Machine-learning estimates, not calculations

| crystal | system | theory | remark | result |
|---|---|---|---|---|
| zinc-blende ZnTe | Al_Zn-In_Zn complex | ML-HSE06 | - | charge-neutral pair binding energy -0.22 eV |
| monoclinic ZrO2 | Ca-on-Zr substitution adjacent to Mg substituting for Zr | estimated HSE06 | - | complex binding energy, Ca_Zr(-2) + Mg_Zr(-2) → Ca_Zr–Mg_Zr(-4) -0.58 eV |
| bixbyite Sc2O3 | titanium in place of one scandium atom beside fluorine at an oxygen site | ML-predicted HSE06 | shallow levels aren't counted | ε(-1/-2) referenced to the valence band edge 5.61 eV |
| wurtzite AlN | complex of one Na atom in place of a host Al atom and the H interstitial at nearest-neighbour separation | surrogate HSE06 | - | binding energy of the pair in charge state -3 -0.74 eV |